Learned estimates of DFT results for possibly hypothetical materials:

ML-HSE06 predicts that a N-for-S substitution in BiRhS [P2_13] (remark: further charges may be stable) has a charge-state transition level (0/-) referenced to the VBM of 0.51 eV.
ML-r2SCAN gives Zr4SeS [P4mm] a rigidity modulus of 47.6 GPa.
ML-r2SCAN gives Mn6NbAl2Mo3C4 [P3m1] a predicted band gap of 0.00 eV.
ML-r2SCAN predicts that the (001) surface of RbIO4 [I4_1/a] has an ionization energy of 7.76 eV.
ML-RPBE gives the (110) surface of MnZn [Fd-3m] a RPBE Ead(OH) of -0.56 eV.
ML-r2SCAN predicts that a-Fe–K–P (74 at.% Fe, 22 at.% K and 4 at.% P) (remark: a learned potential made the glass) has a gravimetric density of 4.99 g/cc.
ML-r2SCAN with HSE06 band edges gives Gd5Si3 on c-BN(001) (remark: this method failed a lab check; 4f levels left out) an Ec − EF at the interface of 3.28 eV.
ML-r2SCAN+rVV10 predicts that the TiS2/single-layer SnS contact has a work of separation without relaxation of 0.40 J/m².